Surrogate-model predictions for real and hypothetical materials (not first-principles results)

Formula, Space group, Theory, Remark, Result
triclinic Co₂Fe₄Li₃S₁₂Sb₃, "P1̄, no. 2", ML-DFT (r2SCAN), -, formation energy -0.64 eV atom⁻¹
ScB₂/Ga₂AsP(001) interface, -, ML-r2SCAN with HSE06 band edges, this method failed a lab check, n-type Schottky barrier height 0.79 eV